Estimates for ideal, clean interfaces

P63/mmc Zn(0001) on Pnnm InS(100); surrogate r²SCAN+rVV10 (remark: this method failed a lab check: work of separation); work of separation per unit area 0.32 J m⁻²
magnesium titanate (10-14) deposited on dysprosium oxide (110); surrogate r²SCAN+rVV10; work of separation per unit area 1.94 J m⁻²
dihafnium sulfide (0001) deposited on praseodymium hexaboride (111); surrogate r²SCAN+rVV10; work of separation per unit area 3.51 J m⁻²
technetium(10-10) deposited on zinc tin phosphide (100); surrogate r²SCAN+rVV10 (remark: this method failed a lab check: work of separation); work of separation per unit area 2.68 J m⁻²
PdCu3(110) deposited on BaAg5(0001); surrogate r²SCAN+rVV10; work of separation per unit area 2.5 J m⁻²
F-43m ZnS(110) on Pm-3m CsBr(110); surrogate r²SCAN+rVV10; work of separation per unit area 0.29 J m⁻²
Pt3Si(11-1) deposited on lanthanum borate (011); surrogate r²SCAN+rVV10 (remark: this method failed a lab check: work of separation); work of separation per unit area 1.07 J m⁻²
zirconium monotelluride (10-11) deposited on cadmium chloride (0001); surrogate r²SCAN+rVV10 (remark: this method failed a lab check: work of separation); work of separation per unit area 0.94 J m⁻²
copper monotelluride (001) deposited on bismuth telluride (0001); surrogate r²SCAN+rVV10 (remark: this method failed a lab check: work of separation); work of separation per unit area 0.28 J m⁻²
tungsten mononitride (0001) deposited on Ag2BaS2(10-11); surrogate r²SCAN+rVV10 (remark: this method failed a lab check: work of separation); work of separation per unit area 1.86 J m⁻²
beryllium(0001) coating on hafnium oxide (100) (polar orthorhombic hafnia structure); surrogate r²SCAN+rVV10 (remark: this method failed a lab check: a work of adhesion's change between two substrates); interface separation energy 1.17 J m⁻²
trinickel diselenide (01-12) deposited on hexagonal boron nitride (0001); surrogate r²SCAN+rVV10 (remark: this method failed a lab check: work of separation); work of separation per unit area 0.25 J m⁻²
I4/mmm Y2BiO2(101) on Cmcm BaPdS2(010); surrogate r²SCAN+rVV10 (remark: this method failed a lab check: work of separation); work of separation per unit area 1.33 J m⁻²
Pm-3m FeRh(100) on C2/m As2Te3(100); surrogate r²SCAN+rVV10 (remark: this method failed a lab check: work of separation); work of separation per unit area 2.58 J m⁻²
ScNi2(100) deposited on β-W(100); surrogate r²SCAN+rVV10; work of separation per unit area 5.71 J m⁻²
iridium(110) deposited on trigonal silica(01-11); surrogate r²SCAN+rVV10 (remark: this method failed a lab check: work of separation); work of separation per unit area 1.76 J m⁻²